- CaCu$_{7}$Ge$_{8}$WO$_{27}$ (P$\bar{1}$): ML-r²SCAN energy of the lowest non-ferromagnetic order relative to the ferromagnetic state -6 meV per magnetic atom